Approximate values from a learned model for possibly hypothetical materials:

compound  space group  case  functional  remark  result
Aea2 Si2CN4(100) on P-4m2 InGaSb2(100) [zincblende (110)], fit 2  -  -  ML-r2SCAN+rVV10  this method failed a lab check  work of separation 0.73 J m⁻²
Be32VNb15N31  Cm  -  ML-r2SCAN meta-GGA  -  predicted bandgap 0.35 eV
Pm-3m TbHg(111) on F-43m ZnTe(110)  -  -  ML-r2SCAN+rVV10 with HSE06 band edges  this method failed a lab check; 4f levels left out  barrier height ΦBn 0.93 eV
amorphous La₄₂Si₃₀Sr₂₈  -  -  ML-r2SCAN with HSE06's shift  a learned potential made the glass; this method failed a lab check  predicted Tauc bandgap Eg 1.99 eV
RuY on amorphous Al2O3 with 2 O/nm² between them  -  -  ML-r2SCAN meta-GGA  a learned potential made the glass  work of separation W_sep without relaxation 3.08 J m⁻²
tetragonal RbAgO(101) with a hexagonal GaN(10-10) overlayer  -  -  ML-r2SCAN+rVV10  this method failed a lab check  work of separation 0.94 J m⁻²
face-centered cubic Ni  -  dilute Co dopant  ML-r2SCAN meta-GGA  -  ΔH_sol (elemental solute reference) -0.01 eV
CdSe(0001)–YAs interface  -  -  ML-r2SCAN with HSE06 band edges  this method failed a lab check  barrier height ΦBn -0.26 eV
hexagonal CdS(10-10) with an orthorhombic CaMnO₃(100) overlayer  -  -  ML-r2SCAN+rVV10  this method failed a lab check  work of separation 0.88 J m⁻²
CuS2I6  P-1  (001) surface  ML-r2SCAN+rVV10  -  surface energy 0.16 J m⁻²
CrN  #187  (0001) slab  ML-r2SCAN meta-GGA  -  WF 5.96 eV
C₂₂H₃₄O₄  #2  (1-20) slab  ML-r2SCAN meta-GGA  -  IP 5.14 eV